Surrogate-model predictions

ML-r2SCAN+rVV10 run on P63/mmc ZrNi3(10-10) on R-3m NaN3(11-20) (remark: this method failed a lab check: work of separation) finished: work of separation = 0.87 J/m²
ML-r2SCAN+rVV10 run on Pd16S7(110) on ThGe(100) finished: work of separation = 2.77 J/m²
ML-r2SCAN+rVV10 run on Pm-3m SrHg(110) on P-6m2 NbN(10-12) finished: work of separation = 2.74 J/m²
ML-r2SCAN+rVV10 run on Pnma SrNbO3(010) on Fm-3m Pt(110) finished: work of separation = 3.1 J/m²
ML-r2SCAN+rVV10 run on Pm-3m Ni3Si(111) on R-3c Cr2O3(0001) (remark: this method failed a lab check: work of separation) finished: work of separation = 1.86 J/m²
ML-r2SCAN+rVV10 run on Zn(0001) on Pb(100) finished: work of separation = 0.93 J/m²
ML-r2SCAN+rVV10 run on DyH2(111) on Ti5Al2C3(0001) finished: work of separation = 2.52 J/m²
ML-r2SCAN+rVV10 run on Bi2SiO5(100) on Li2Te(111) finished: work of separation = 0.88 J/m²